ML estimates for real and hypothetical materials

[ML-r2SCAN] YIr2PdB (yttrium iridium palladium boride) in Cc: modulus of rigidity = 67 GPa
[ML-r2SCAN] NiGe4RuRh in C2/m: modulus of rigidity = 64 GPa
[ML-r2SCAN+rVV10] La5Y3Nb2Bi5As5 in P-3m1: modulus of rigidity = 42 GPa
[ML-r2SCAN] HfRh2Sn2 intermetallic in Pmmn: modulus of rigidity = 57 GPa